Machine-learning estimates for known or invented materials

formula; theory; remark; electron barrier [eV]
monolayer Bi2Te3 on an In(001) electrode; ML-r2SCAN+rVV10 with HSE06 band edges; this method failed a lab check; -0.75
monolayer SnSe2 on a ZrSiSe electrode; ML-r2SCAN+rVV10 with HSE06 band edges; this method failed a lab check; 0.21